{"compound": "amorphous 29.4Al2O3–43.4SiO2–10.5Y2O3–16.8BaO (mol%)", "method": "ML-r2SCAN+rVV10", "remark": "a learned potential made the glass", "formation energy relative to the pure elements [eV per atom]": -3.3}
{"compound": "amorphous Te19Si14.3O66.7", "method": "ML-r2SCAN+rVV10", "remark": "a learned potential made the glass", "formation energy relative to the pure elements [eV per atom]": -1.9}
{"compound": "amorphous 69.1SiO2–16B2O3–7.4Al2O3–7.4SrO (mol%)", "method": "ML-r2SCAN+rVV10", "remark": "a learned potential made the glass", "formation energy relative to the pure elements [eV per atom]": -2.9}
{"compound": "amorphous Si22.1La10.2Zr2.8O65", "method": "ML-r2SCAN+rVV10", "remark": "a learned potential made the glass", "formation energy relative to the pure elements [eV per atom]": -3.3}
{"compound": "amorphous tantalum-zirconium-boron (65 at.% Ta, 11 at.% Zr and 24 at.% B)", "method": "ML-DFT (r2SCAN)", "remark": "a learned potential made the glass", "formation energy relative to the pure elements [eV per atom]": -0.1}
{"compound": "amorphous Ta21.96Te7.12Ge0.59O70.33", "method": "ML-r2SCAN+rVV10", "remark": "a learned potential made the glass", "formation energy relative to the pure elements [eV per atom]": -2.6}
{"compound": "amorphous Sb45Te24Se31", "method": "ML-r2SCAN+rVV10", "remark": "a learned potential made the glass", "formation energy relative to the pure elements [eV per atom]": -0.1}
{"compound": "amorphous lead-silver-tellurium (40 at.% Pb, 14 at.% Ag and 46 at.% Te)", "method": "ML-r2SCAN+rVV10", "remark": "a learned potential made the glass", "formation energy relative to the pure elements [eV per atom]": -0.2}
{"compound": "amorphous Ti76B19Y5", "method": "ML-DFT (r2SCAN)", "remark": "a learned potential made the glass", "formation energy relative to the pure elements [eV per atom]": -0.1}
{"compound": "amorphous Ga64Ti27Fe6Si3 oxide", "method": "ML-r2SCAN+rVV10", "remark": "a learned potential made the glass", "formation energy relative to the pure elements [eV per atom]": -2.4}
{"compound": "amorphous Al18.3Li9.7Si8.5P4.1O59.4", "method": "ML-r2SCAN+rVV10", "remark": "a learned potential made the glass", "formation energy relative to the pure elements [eV per atom]": -2.9}
{"compound": "amorphous In11Ge15As4Se70", "method": "ML-r2SCAN+rVV10", "remark": "a learned potential made the glass", "formation energy relative to the pure elements [eV per atom]": -0.2}
{"compound": "amorphous tungsten-iron-phosphorus-nitrogen (65 at.% W, 16 at.% Fe, 15 at.% P and 4 at.% N)", "method": "ML-DFT (r2SCAN)", "remark": "a learned potential made the glass", "formation energy relative to the pure elements [eV per atom]": 0.2}
{"compound": "amorphous As16Ge19Se65", "method": "ML-r2SCAN+rVV10", "remark": "a learned potential made the glass", "formation energy relative to the pure elements [eV per atom]": -0.1}
{"compound": "amorphous In17Ge5Te56Se22", "method": "ML-r2SCAN+rVV10", "remark": "a learned potential made the glass", "formation energy relative to the pure elements [eV per atom]": -0.2}
{"compound": "amorphous La44.9Nb3.4O3.6N48.1", "method": "ML-r2SCAN+rVV10", "remark": "a learned potential made the glass", "formation energy relative to the pure elements [eV per atom]": -1.7}
{"compound": "amorphous La54Hf18Sc15Al13 oxynitride with 40% N", "method": "ML-r2SCAN+rVV10", "remark": "a learned potential made the glass", "formation energy relative to the pure elements [eV per atom]": -2.8}
{"compound": "amorphous Al39Zn36W19Ga6 oxide", "method": "ML-r2SCAN+rVV10", "remark": "a learned potential made the glass", "formation energy relative to the pure elements [eV per atom]": -2.4}
{"compound": "amorphous Nb31.1Ca2O41.5N25.4", "method": "ML-r2SCAN+rVV10", "remark": "a learned potential made the glass", "formation energy relative to the pure elements [eV per atom]": -2.2}
{"compound": "amorphous La55Cu45", "method": "ML-DFT (r2SCAN)", "remark": "a learned potential made the glass", "formation energy relative to the pure elements [eV per atom]": -0.1}
{"compound": "amorphous Fe46Zr35W19", "method": "ML-DFT (r2SCAN)", "remark": "a learned potential made the glass", "formation energy relative to the pure elements [eV per atom]": 0.2}
{"compound": "amorphous Hf69B21Y10 oxide", "method": "ML-r2SCAN+rVV10", "remark": "a learned potential made the glass", "formation energy relative to the pure elements [eV per atom]": -3.5}
{"compound": "amorphous Hf16.7Zr9.9Al4.4Ti3.1O65.9", "method": "ML-r2SCAN+rVV10", "remark": "a learned potential made the glass", "formation energy relative to the pure elements [eV per atom]": -3.6}
{"compound": "amorphous Si59Al36Ni5 oxynitride with 19% N", "method": "ML-r2SCAN+rVV10", "remark": "a learned potential made the glass", "formation energy relative to the pure elements [eV per atom]": -2.6}